# Neural-network predictions for known or invented materials

CsTaW6S14 in Pbca
functional: ML-r2SCAN+rVV10
remark: without LO-TO splitting
maximum zone-center phonon frequency (no LO-TO splitting): 455 cm-1

Ag1 P2 Pt3 in #164
functional: ML-r2SCAN, quasi-harmonic to first order
average linear CTE at 300 K (r2SCAN): 11.0 ppm/°C

H9 Mg1 Tc1 in #194
functional: ML-DFT-r2SCAN
hole mass: 1.46 m_0

In0.1875Al0.125Ga0.6875As/ZnSe heterojunction on GaAs(001)
functional: ML-HSE06 + SOC
remark: this method failed a lab check
valence-band offset (In0.1875Al0.125Ga0.6875As minus ZnSe): 0.93 eV

Au5 Ba7 In7 Mg9 Sr7 in #10
functional: ML-DFT-r2SCAN
plasma energy ħω_p (r2SCAN): 2.06 eV

Cr1 S6 Y2 in #15
functional: ML-DFT-r2SCAN
remark: without LO-TO splitting
maximum zone-center phonon frequency (no LO-TO splitting): 471 cm-1

Cd0.5625Mg0.4375Te/Cd0.625Mg0.375Te on CdTe(001)
functional: ML-HSE06 + SOC
remark: this method failed a lab check
valence-band offset (Cd0.5625Mg0.4375Te minus Cd0.625Mg0.375Te): -0.04 eV

amorphous Ge15Sb20Se46S19 (at.%)
functional: ML-DFT-r2SCAN
remark: a learned potential made the glass
zero-frequency dielectric constant: 13.2

Bi2 Ga1 Sb4 Sn9 V6 in #123
functional: ML-DFT-r2SCAN
shear modulus G: 52 GPa

Li2 Pt2 Sb1 Sn2 Ta1 in #21
functional: ML-DFT-PBEsol
formation energy: -0.53 eV atom⁻¹

Cr1 Mo2 Ti1 in #70
functional: ML-DFT-r2SCAN
compression modulus: 179 GPa

Rb2 Se3 Ti1 in #12
functional: an ML model of an optimally tuned hybrid with spin-orbit coupling
predicted electronic band gap: 2.77 eV

CuNi5Al4 in P4/mmm
functional: ML-DFT-r2SCAN
predicted electronic band gap: 0.00 eV

ordered MgTe0.25Se0.75 in #215, Mg vacancy diffusion, ion charge: 2, path: the easiest
functional: ML-HSE06 on a learned potential's paths
migration energy: 0.72 eV

B2 La1 N1(021) surface in #55
functional: ML-DFT-r2SCAN
electron work function: 2.66 eV

HCoF3 in Cmcm
functional: ML-r2SCAN+U
compression modulus: 67 GPa